Properties predicted by machine learning for known or invented materials (not first-principles results).

Am<sub>2</sub>PbF<sub>11</sub> (Ibam) | ML-DFT (r2SCAN) | max. plasma freq. 0.58 eV
RuMnCaP<sub>2</sub> (I-4m2) | ML-DFT (r2SCAN) | max. plasma freq. 2.98 eV
MgRh<sub>6</sub>Cr<sub>5</sub> (Immm) | ML-DFT (r2SCAN) | max. plasma freq. 3.32 eV
Zn<sub>9</sub>CuY<sub>2</sub> (P4/mmm) | ML-DFT (r2SCAN) | max. plasma freq. 5.57 eV